Compound & Space group & Functional & Linear spin-splitting coefficient for holes [eV Å] \\
\hline
Na3GaS3 & C2/m & ML-r2SCAN+SOC & 0.0000 \\
Rb3Sr2BiO6 & Cmc2_1 & ML-r2SCAN+SOC & 0.0835 \\
Fr8Cs12Au5Cl10F5 & P-1 & ML-r2SCAN+SOC & 0.0000 \\
C7H10AgClN2Ta4 & P-1 & ML-r2SCAN+SOC & 0.0000 \\
Sr2PtH2I2 & P-3m1 & ML-r2SCAN+SOC & 0.0000 \\
AlTeAs2PO10 & P2_1/c & ML-r2SCAN+SOC & 0.0000 \\
BaTmAgTe3 & Cmcm & ML-r2SCAN+SOC & 0.0000 \\
SnPt2S4 & P2_1/m & ML-r2SCAN+SOC & 0.0000 \\
Sr2ScPaS6 & P2_1/c & ML-r2SCAN+SOC & 0.0000 \\
La2UO6 & P4_2/mnm & ML-r2SCAN+SOC & 0.0000 \\
BaSr3Te2O2 & Cm & ML-r2SCAN+SOC & 0.1551 \\
CH6ClNO & Pbcm & ML-r2SCAN+SOC & 0.0000 \\
Cs3Sb2Br9 & Pm & ML-r2SCAN+SOC & 0.1318 \\
C12H2F8N2 & P2_1/c & ML-r2SCAN+SOC & 0.0000 \\
Y12Ge5S28 & P1 & ML-r2SCAN+SOC & 0.1037 \\
Pb3(PO4)2 & R-3m & ML-r2SCAN+SOC & 0.0000 \\
ordered K0.4Na0.6I & C2/m & ML-r2SCAN+SOC & 0.0000 \\
Hf2ZrNi4Sb4 & I-42m & ML-r2SCAN+SOC & 0.1514 \\
Cs2K3Rb15Se6S4 & C222_1 & ML-r2SCAN+SOC & 0.0673 \\
NaCs2Al3F12 & Pm & ML-r2SCAN+SOC & 0.0782 \\
KSeO2F & P2_1/m & ML-r2SCAN+SOC & 0.0000 \\
SrZnTi2O6 & C2/c & ML-r2SCAN+SOC & 0.0000 \\
Ag3Bi2AlSe6 & C2 & ML-r2SCAN+SOC & 0.4474 \\
GdAgOTe & P4/nmm & ML-r2SCAN+SOC & 0.0000 \\